Estimates, from a fitted model

# ML-estimated volume per atom V₀ [Å³]; ML-estimated energy of formation [eV per atom]; ML-estimated Young's modulus [GPa]
CeCu3Ge2, 16.7 -0.43 130
Na4H2WN6O13, 12.6 -0.84 27.7
KCa4B3S9, 22 -1.52 49.7
Sr3Ti2CBr2O7, 16.1 -2.91 84
CaMnH9, 8.3 -0.15 67
Sr3NaRu2O9, 13.0 -2.14 116
Yb4Co7Sn6, 18.2 -0.40 120
Dy2Ir4PO14, 12.0 -1.88 162
BC9Br4N2H3F2, 15.8 -0.19 11.6
K3NaPbCl6, 29 -1.89 22.9
GdNa6Ga6, 23 -0.26 46.2
Sr3MnH12S2O17, 10.3 -1.71 45.0
RbCeCl5, 31 -2.24 16.5
YCoIn5O10, 12.6 -2.13 164
MgCaTi2O6, 10.6 -3.36 257
CaW0.95Mo0.05O4, 13.0 -2.78 93